Estimates, from a fitted model

# ML-estimated transverse sound velocity [km/s]; ML-estimated enthalpy of formation [eV/atom]; ML-estimated Vickers hardness [GPa]; ML-estimated room-temperature thermal conductivity [W m⁻¹ K⁻¹]; ML-estimated linear thermal expansion coefficient [10⁻⁶/K]
PtRuYb | 2.1, -0.65, 4.2, 13.0, 10.6
Y2Te3 | 2.1, -1.6, 2.1, 1.69, 12.0
V3C (Pnma) | 4.3, -0.41, 13, 26.6, 7.5
Mg1.92Eu0.08Si0.44Sn0.55Bi0.01 | 3.4, -0.30, 3.9, 2.41, 14.7
B2Co3 | 3.8, -0.27, 14, 20.5, 11.2
ZrCoO (F-43m) | 3.6, -1.8, 11, 13.3, 9.0
Ga6InZn5Zr10 | 3.1, -0.57, 6.9, 13.3, 11.0
As2Ca2Sr | 2.6, -1.3, 2.5, 3.42, 15.4
Ni4Sb8.9Si3.1 (#204) | 2.5, -0.23, 5.3, 18.0, 12.5
H4O6SZn | 2.6, -1.4, 1.9, 1.29, 19.2
Be6O22P2V2Zr3 | 4.2, -3.0, 8, 3.70, 1.8
Ti3Zr4 | 2.5, -0.04, 2.0, 16.2, 7.3
La6O15Y4 | 3.1, -3.8, 6.9, 3.21, 10.1
xenon dichloride (XeCl2) | 1.2, -0.16, 0.60, 1.47, 42.2
TlInTe0.612B1.428 | 1.9, 0.12, 2.5, 9.2, 12.7
Cu2Ta2ZnZr2 | 2.3, -0.18, 6.9, 11.1, 9.1
K0.8Ba0.2 | 1.1, 0.00, 0.16, 38.0, 55.0
Hf0.1Nb0.9As | 3.3, -0.76, 6.4, 5.4, 8.5
MgSnSb2 | 1.9, -0.21, 2.4, 4.02, 5.1
As2S6Sn | 1.9, -0.25, 1.0, 2.24, 18.5
SrFe1.63Co0.37P2 | 3.3, -0.8, 5.9, 3.74, 12.4
Ba2K3O6Ta | 2.3, -2.7, 3.2, 1.12, 18.5
Ta2Zr | 1.7, -0.05, 4.0, 16.3, 6.0
PPdY (#216) | 2.7, -1.4, 5.6, 2.98, 12.0
cobaltic oxide (Co2O3) (#206) | 4.2, -1.3, 16, 16.6, 8.1
Cu2.95Ag0.05SbSe4 | 2.0, -0.22, 1.8, 2.43, 9.5
OsPt6Tm3 | 2.1, -1.0, 6.1, 7.2, 9.6
fluorine (F) | 1.4, -0.22, 0.52, 2.33, 44.1
O4Si | 2.7, -1.6, 3.9, 6.2, 26.0
Gd2Sc9Te18 | 2.2, -1.4, 2.0, 1.07, 14.4
ZrZnNi2Sb2 | 2.6, -0.60, 5.2, 3.04, 11.8
As2H4SeZn | 1.8, -0.10, 1.9, 2.41, 17.4